{"compound": "a-Co–Al–W–Ge (25 at.% Co, 24 at.% Al, 4 at.% W and 47 at.% Ge)", "method": "ML-r2SCAN", "remark": "a learned potential made the glass", "density [g/cm³]": 6.50}
{"compound": "cobalt(0001)–ML MoSi2N4 interface", "method": "ML-r²SCAN+rVV10", "unrelaxed work of separation [J/m²]": 0.46}
{"compound": "chromium(110)–Si-terminated W5Si3-type pentatungsten trisilicide (110) interface", "method": "ML-r²SCAN+rVV10", "remark": "this method failed a lab check", "work of separation [J/m²]": 3.98}
{"compound": "Al3VO6", "space_group": "Pna2_1", "method": "ML-r2SCAN", "hole mass [m_e]": 16.0}
{"compound": "interface of Ga0.625In0.375As with Al0.25In0.75P, pseudomorphic on GaAs(001)", "method": "ML-HSE06 + spin-orbit coupling", "remark": "this method failed a lab check", "hole barrier from the first layer into the second [eV]": 0.66}
{"compound": "HfNb2", "space_group": "P6_3/mmc", "method": "ML-r2SCAN", "shear modulus [GPa]": 24.4}
{"compound": "Mo3Au/a-Al2O3", "method": "ML-r2SCAN", "remark": "a learned potential made the glass", "unrelaxed work of separation [J/m²]": 1.35}
{"compound": "interface of Si0.15625Ge0.71875Sn0.125 with silicon, pseudomorphic on Ge(110)", "method": "ML-HSE06 + spin-orbit coupling", "remark": "this method failed a lab check", "electron barrier from the first layer into the second [eV]": -0.33}
{"compound": "a-Ge–As–Te–S (5 at.% Ge, 66 at.% As, 22 at.% Te and 7 at.% S)", "method": "ML-r²SCAN with HSE06's shift", "remark": "a learned potential made the glass; this method failed a lab check", "predicted Tauc gap [eV]": 0.75}
{"compound": "Ag7Te2AsS7O6", "space_group": "P3m1", "method": "ML-HSE06 + spin-orbit coupling", "hole mass [m_e]": 1.61}
{"compound": "HfTaMnRu", "space_group": "P4mm", "system": "(001) surface", "method": "ML-r2SCAN", "surface energy [J/m2]": 3.00}
{"compound": "C16H10", "space_group": "P2_1/c", "method": "ML-HSE06", "predicted band gap [eV]": 2.95}
{"compound": "BaLa3PtTe3", "space_group": "P4/mmm", "method": "ML-r2SCAN", "bulk modulus [GPa]": 49.6}
{"compound": "a-SiO2/a-HfO2 heterostructure with a ternary oxide interlayer of 50 cation% Ag and 50 cation% Y", "method": "ML-r2SCAN", "remark": "a learned potential made the glass; this method failed a lab check; the HfO2 is largely crystalline", "threshold shift [V]": -0.855}
{"compound": "R-3m barium hexafluoronickelate(IV) (11-20)/Pmn2_1 AgCu2PS4(110)", "method": "ML-r²SCAN+rVV10 with HSE06 band edges", "valence offset (film less substrate) [eV]": -3.00}
{"compound": "LiThCu4", "space_group": "P63mc", "method": "ML-r2SCAN", "plasma frequency [eV]": 2.92}